Estimated by a model fitted to DFT

Calculations on Mg(0001) on BeAl2O4(101) (olivine structure) with surrogate r2SCAN+rVV10 (remark: this method failed a lab check: a work of adhesion's change between two substrates) yield an ideal work of separation (W_sep) of 1.25 J/m². With surrogate r2SCAN+rVV10, we obtain for the WSi2 (101) (I4/mmm)/SmRh (111) (Pm-3m) interface a separation work of 3.71 J/m². With surrogate r2SCAN+rVV10, we obtain for the Ru5Si3 (100) (Pbam)/CuAu (110) (P4/mmm) interface a separation work of 3.21 J/m². With surrogate r2SCAN+rVV10, we obtain for the Sc2C (0001) (P-3m1)/WSi2 (110) (I4/mmm) interface a separation work of 3.46 J/m². With surrogate r2SCAN+rVV10, we obtain for the Ta2Si (211) (I4/mcm)/LiH (100) (Fm-3m) interface (remark: this method failed a lab check: work of separation) a separation work of 1.25 J/m². With surrogate r2SCAN+rVV10, we obtain for the RbGeI3 (100) (Pm-3m)/AlAs (110) (F-43m) interface a separation work of 0.55 J/m². Calculations on the Bi (0001) (R-3m)/YIr2 (100) (Fd-3m) interface with surrogate r2SCAN+rVV10 yield a separation work of 1.62 J/m². With surrogate r2SCAN+rVV10, we obtain for Fm-3m Pt(110) on I4/mcm Hf2Ge(101) a separation work of 5.48 J/m².